monolayer MoS2 on Pd(100) by ML-r2SCAN+rVV10 with HSE06 band edges (remark: this method failed a lab check) -> Schottky barrier to the conduction band 0.94 eV
1L SnO/Rh (111) interface by ML-r2SCAN+rVV10 with HSE06 band edges (remark: this method failed a lab check) -> Schottky barrier to the conduction band 1.81 eV
1L PtS2/TaN (100) interface by ML-r2SCAN+rVV10 with HSE06 band edges (remark: this method failed a lab check) -> Schottky barrier to the conduction band 1.13 eV
1L SnS/Cd (10-10) interface by ML-r2SCAN+rVV10 with HSE06 band edges (remark: this method failed a lab check) -> Schottky barrier to the conduction band 0.84 eV
1L Sb2Te3/RhTe2 interface by ML-r2SCAN+rVV10 with HSE06 band edges (remark: this method failed a lab check) -> Schottky barrier to the conduction band 0.24 eV
monolayer BiOBr on 1T-TaSe2 by ML-r2SCAN+rVV10 with HSE06 band edges (remark: this method failed a lab check) -> Schottky barrier to the conduction band 0.17 eV
1L Bi2Se3/Cd (0001) interface by ML-r2SCAN+rVV10 with HSE06 band edges (remark: this method failed a lab check) -> Schottky barrier to the conduction band -0.87 eV
1L SnO/NbN (100) interface by ML-r2SCAN+rVV10 with HSE06 band edges (remark: this method failed a lab check) -> Schottky barrier to the conduction band 1.36 eV